Compound, Functional, Remark, Work of interfacial separation [J/m^2]
Fd-3m Si(111) on Fd-3m ZnCu2(100), ML-r²SCAN+rVV10, this method failed a lab check, 2.9
I4/mcm SrS2(001)/Pm-3m CsPbCl3(100) stack, ML-r²SCAN+rVV10, this method failed a lab check, 0.6
P4/nmm BaHBr(001)/P42/nmc ZrO2(001) stack, ML-r²SCAN+rVV10, this method failed a lab check, 0.4
Fd-3m LaRu2(110)/I-42d CuGaS2(110) stack, ML-r²SCAN+rVV10, this method failed a lab check, 2.3